Calculated results with some random noise added

At the approximate HSE06 level, interstitial H next to interstitial H in monoclinic HfO2 shows a fixed-charge binding energy for H_i(+1) + H_i(+1) → H_i–H_i(+2) of -0.55 eV.
At the approximate HSE06 level, the O monovacancy directly beside a single F atom replacing O in θ-Al2O3 shows a binding energy (positive if they attract) (between neutral defects) of 0.77 eV.